Estimates, from a fitted model

# ML-estimated energy gap [electron volts]; ML-estimated volume per atom [Å³]; ML-estimated thermal conductivity [W/m·K]; ML-estimated energy of formation [eV/atom]; ML-estimated Debye temperature [kelvins]
Ba1.724H2.447Cl0.8F0.2: 3.25 20.7 1.78 -1.4 247
SnKS4As: 2.11 26.6 0.98 -0.65 195
K0.19Na0.81PrS2O8: 7.00 12.99 1.78 -2.3 388
GaRbSe2O6: 4.97 15.59 1.76 -1.5 293
TaAlRu1.85Ir0.15 [Fm-3m, #225]: 0.34 14.53 6.7 -0.71 429
Al0.4Cd0.6Sb0.1Te0.9: 1.69 31.6 0.95 -0.50 173
Gd4Ge2S3O7: 3.41 15.46 2.05 -2.8 351
CsGe0.85Sn0.15I3: 1.61 43.3 0.371 -1.0 123
CdLi11GeP3S16: 3.20 19.64 1.86 -1.1 328
Cs3SbP3Se9: 1.91 32.7 0.59 -0.66 134
PbLa5NaO9: 3.85 16.27 1.28 -3.2 332
Cu9In3V2Ca6O21: 1.70 12.35 1.89 -1.9 411
InRbTe2: 1.88 36.9 0.94 -0.8 141
Bi2AlSe4I: 1.11 28.6 0.490 -0.54 167
LiOSN: 3.92 13.88 2.91 -0.8 340
Zr2K3P5S18 [Cc, #9]: 2.65 25.1 1.05 -0.9 223
CeH2I2O6: 3.17 14.47 1.13 -1.4 242
In0.15Ga0.85P: 2.24 21.1 20.0 -0.49 412
Rb5V3Si3Bi6Se13: 0.83 29.6 0.60 -0.79 151
InTbSe2: 1.07 27.9 1.12 -1.4 192
WSe1.06S0.94: 1.78 19.01 38.5 -0.76 249
Ag4KS3 [P4/mmm, #123]: 1.29 21.7 0.91 -0.40 179
RhAu3C4: 1.32 14.47 13.3 0.46 240
Ga14Y4Ba6O33: 4.59 14.57 2.54 -2.8 401